Estimates for ideal, clean interfaces

Calculations on AuSn$_{4}$(010) [Ccce]/SnO$_{2}$(110) [P4$_{2}$/mnm] with ML-r2SCAN+rVV10 (remark: this method failed a lab check: work of separation) yield a W$_{sep}$ of 1.2 J m-2.

With ML-r2SCAN+rVV10, we obtain for C(100) [Fd$\bar{3}$m]/MgIn$_{2}$S$_{4}$(100) [Fd$\bar{3}$m] a W$_{sep}$ of 3 J m-2.

With ML-r2SCAN+rVV10, we obtain for Nb$_{3}$Al$_{2}$C(100) [P4$_{1}$32]/Os(0001) [P6$_{3}$/mmc] a W$_{sep}$ of 4.6 J m-2.

With ML-r2SCAN+rVV10, we obtain for TaN(10$\bar{1}$0) [P$\bar{6}$2m]/Co(10$\bar{1}$0) [P6$_{3}$/mmc] a W$_{sep}$ of 3.9 J m-2.

Calculations on FeNi$_{3}$(110) [Pm$\bar{3}$m]/Ti$_{3}$Se$_{4}$(10$\bar{1}$0) [P6$_{3}$/m] with ML-r2SCAN+rVV10 yield a W$_{sep}$ of 2.6 J m-2.

Calculations on ZrN(100) [Fm$\bar{3}$m]/TmTl(111) [Pm$\bar{3}$m] with ML-r2SCAN+rVV10 yield a W$_{sep}$ of 1.7 J m-2.

With ML-r2SCAN+rVV10, we obtain for Pt(110) [Fm$\bar{3}$m]/GdTaO$_{4}$(010) [P2/c] (remark: this method failed a lab check: work of separation) a W$_{sep}$ of 1.1 J m-2.

With ML-r2SCAN+rVV10, we obtain for TeO$_{3}$(0001) [R$\bar{3}$c]/LaBO$_{3}$(100) [Pnma] a W$_{sep}$ of 1.3 J m-2.